ML estimates for possibly hypothetical materials (not simulated directly).

ML-r2SCAN run on Ru6NpPd [P4/mmm] finished: reflectance at 550 nm = 69.3 %
ML-r2SCAN run on Co₆IrMn [Cm, no. 8] finished: absorptive part of the interband relative permittivity at 1 eV = 43.6